Approximate values: calculated results with some random noise added.

For the conduction-band offset (BaBr₂ minus ZrO₂) of orthorhombic BaBr₂(001)/cubic ZrO₂(111), approximate r2SCAN+rVV10 with HSE06 band edges yields about 0.57 eV.
The conduction-band offset (ScVO₄ minus BaO) that approximate r2SCAN+rVV10 with HSE06 band edges assigns to tetragonal ScVO₄(101)/cubic BaO(100) is about -2.19 eV.
We consider P-4m2 AlInP2(100) [zincblende (110)] on P4/nmm BaHBr(101), for which the approximate r2SCAN+rVV10 with HSE06 band edges conduction-band offset (AlInP₂ minus BaHBr) is about -0.3 eV.
Q: What is the approximate r2SCAN+rVV10 with HSE06 band edges conduction-band offset (Mg₂Sn minus MgB₇) for cubic Mg₂Sn(110)/orthorhombic MgB₇(010)? A: about -0.58 eV.
For tetragonal La₂O₂Te(101)/orthorhombic Ag₂GeS₃(100), the conduction-band offset (La₂O₂Te minus Ag₂GeS₃) at the approximate r2SCAN+rVV10 with HSE06 band edges level of theory is 1.3 eV.
In the approximate r2SCAN+rVV10 with HSE06 band edges description of tetragonal MgF₂(110)/orthorhombic Ca₃SiO(001), the conduction-band offset (MgF₂ minus Ca₃SiO) is 0.4 eV.
Modelling rock-salt CdO(100)/trigonal SiO₂(01-11) with approximate r2SCAN+rVV10 with HSE06 band edges, one finds that the conduction-band offset (CdO minus SiO₂) is -5.3 eV.
Modelling trigonal CuScS₂(11-20)/rhombohedral CuRhO₂(01-12) with approximate r2SCAN+rVV10 with HSE06 band edges, one finds that the conduction-band offset (CuScS₂ minus CuRhO₂) is -0.38 eV.
For a system consisting of tetragonal Ag₂BaGeS₄(001)/cubic GeTe(100), the approximate r2SCAN+rVV10 with HSE06 band edges conduction-band offset (Ag₂BaGeS₄ minus GeTe) is 0.6 eV.
Approximate r2SCAN+rVV10 with HSE06 band edges | F-43m ZnS(110) on Pnma YScO3(100) | conduction-band offset (ZnS minus YScO₃) | -0.86 eV
Within the approximate r2SCAN+rVV10 with HSE06 band edges approximation, the conduction-band offset (WSe₂ minus AlGa₃N₄) for hexagonal WSe₂(0001)/monoclinic AlGa₃N₄(010) [wurtzite (11-20)] takes the value about -0.9 eV.
Applied to hexagonal WS₂(0001)/orthorhombic BaAu₂P₄(001), approximate r2SCAN+rVV10 with HSE06 band edges gives the conduction-band offset (WS₂ minus BaAu₂P₄) as about 0.34 eV.
For tetragonal Ba₂ZrO₄(110)/monoclinic Nb₂O₅(100), the conduction-band offset (Ba₂ZrO₄ minus Nb₂O₅) expected from approximate r2SCAN+rVV10 with HSE06 band edges is about 1.2 eV.
